Q: What does ML-DFT-r2SCAN give for NbAlCsS4 in Imma?
A: The lowest plasmon energy ħω_pl is 1.9 eV.

Q: What does ML-r2SCAN+rVV10 give for C10H9PO6Zn in P-1?
A: The estimated band-gap deformation potential dE_g/d ln V is 1.57 eV.